At the ML model of the study of a defect (r2SCAN+rVV10, against HSE06's band edges) level, the Cl<sub>i</sub> defect in CO<sub>2</sub> phase I (remark: further charges may be stable) shows a mid-gap defect formation energy in the most favourable chemical-potential limit of 3.10 eV.